Learned estimates of DFT results (not first-principles results)

OsCu [P4/nmm]
functional: ML-LDA
modulus of elasticity: 336 GPa

Nb₄Si₄NiPdPt₄ [R3̄m]
functional: ML-r2SCAN
root-mean-square Fermi velocity: 2.62 ×10⁵ m/s